Estimated by a model fitted to DFT

According to ML-r2SCAN+rVV10, MgSiN$_2$(010) covered by Ta$_2$O$_5$(100) has an interface separation energy of 2.69 J m⁻².
At the ML-r2SCAN+rVV10 level, YRh$_2$(110) covered by LuMg(110) shows an interface separation energy of 3.65 J m⁻².
According to ML-r2SCAN+rVV10, Cu$_3$VS$_4$(110) covered by Ti$_3$AlC(110) (remark: this method failed a lab check: work of separation) has an interface separation energy of 3.17 J m⁻².
At the ML-r2SCAN+rVV10 level, Ca$_2$Sn(001) covered by ZrRh$_3$(111) (remark: this method failed a lab check: work of separation) shows an interface separation energy of 2.38 J m⁻².
According to ML-r2SCAN+rVV10, AgInS$_2$(110) covered by Ni$_3$B(001) (remark: this method failed a lab check: work of separation) has an interface separation energy of 2.11 J m⁻².
According to ML-r2SCAN+rVV10, t-ZrO$_2$(100) covered by HoTl(111) (remark: this method failed a lab check: work of separation) has an interface separation energy of 1.69 J m⁻².
At the ML-r2SCAN+rVV10 level, Pt(111) covered by Ni(110) shows an interface separation energy of 4.54 J m⁻².
According to ML-r2SCAN+rVV10, P6/mmm YB2(10-10) on P21/c La2SiO5(10-1) (remark: this method failed a lab check: work of separation) has an interface separation energy of 1.98 J m⁻².
At the ML-r2SCAN+rVV10 level, Pm-3m ScRh3(111) on Fm-3m VN(100) shows an interface separation energy of 2.66 J m⁻².
At the ML-r2SCAN+rVV10 level, NaBr(100) covered by RhTe(10$\bar{1}$0) (remark: this method failed a lab check: work of separation) shows an interface separation energy of 0.18 J m⁻².
According to ML-r2SCAN+rVV10, TiAl$_3$(112) covered by Cu(110) has an interface separation energy of 3.31 J m⁻².
At the ML-r2SCAN+rVV10 level, NaI(100) covered by PbSe(100) shows an interface separation energy of 0.46 J m⁻².
According to ML-r2SCAN+rVV10, Rb$_2$O(110) covered by hexagonal CdS(11$\bar{2}$0) has an interface separation energy of 0.92 J m⁻².
According to ML-r2SCAN+rVV10, GdNbO$_4$(110) covered by V$_3$Sn(100) (remark: this method failed a lab check: work of separation) has an interface separation energy of 1.77 J m⁻².
According to ML-r2SCAN+rVV10, P63/mmc V2GaC(0001) on I4/mmm In(101) has an interface separation energy of 2.99 J m⁻².
According to ML-r2SCAN+rVV10, diamond-type C(110) covered by Ag(111) (remark: this method failed its lab check) has a work of interfacial separation per unit area of 1.99 J m⁻².
At the ML-r2SCAN+rVV10 level, P213 PdGa(100) on I4/mmm MoSi2(001) shows an interface separation energy of 2.72 J m⁻².
According to ML-r2SCAN+rVV10, NdB$_6$(111) covered by YRh$_2$(111) has an interface separation energy of 2.73 J m⁻².
At the ML-r2SCAN+rVV10 level, LaPb$_3$(110) covered by MgAu(110) shows an interface separation energy of 1.33 J m⁻².
At the ML-r2SCAN+rVV10 level, InTaO$_4$(010) covered by Rh(111) (remark: this method failed a lab check: a work of adhesion's change between two substrates) shows a work of interfacial separation per unit area of 1.54 J m⁻².
At the ML-r2SCAN+rVV10 level, I41/a AgTcO4(001) on I4/mmm CaO2(001) shows an interface separation energy of 0.48 J m⁻².
At the ML-r2SCAN+rVV10 level, Nb$_3$Se$_4$(10$\bar{1}$0) covered by Nb$_5$Se$_4$(100) shows an interface separation energy of 1.48 J m⁻².
According to ML-r2SCAN+rVV10, LiH(100) covered by PrPt$_2$(100) (remark: this method failed a lab check: work of separation) has an interface separation energy of 1.44 J m⁻².
At the ML-r2SCAN+rVV10 level, K$_2$HgO$_2$(110) covered by FeSn(10$\bar{1}$0) (remark: this method failed a lab check: work of separation) shows an interface separation energy of 1.4 J m⁻².
At the ML-r2SCAN+rVV10 level, NaLuS$_2$(10$\bar{1}$4) covered by LiZnP(110) shows an interface separation energy of 0.8 J m⁻².
According to ML-r2SCAN+rVV10, In$_4$Sn$_3$O$_{12}$(001) covered by Cu$_2$SiS$_3$(010) has an interface separation energy of 1.6 J m⁻².
According to ML-r2SCAN+rVV10, RuO$_2$(110) covered by NiSb(0001) has an interface separation energy of 2.34 J m⁻².
According to ML-r2SCAN+rVV10, CaMg$_2$Sb$_2$(0001) covered by Na$_3$Sb(0001) has an interface separation energy of 0.62 J m⁻².
At the ML-r2SCAN+rVV10 level, I41md TaP(101) on I-42d AgInTe2(110) (remark: this method failed a lab check: work of separation) shows an interface separation energy of 1.68 J m⁻².
At the ML-r2SCAN+rVV10 level, SrH$_2$(100) covered by cubic ZnS(100) shows an interface separation energy of 1.26 J m⁻².
At the ML-r2SCAN+rVV10 level, Cmcm CrB(010) on P63/mmc Pt2Si3(0001) shows an interface separation energy of 4.12 J m⁻².
At the ML-r2SCAN+rVV10 level, SrMg$_2$As$_2$(0001) covered by NiB(010) (remark: this method failed a lab check: work of separation) shows an interface separation energy of 1.25 J m⁻².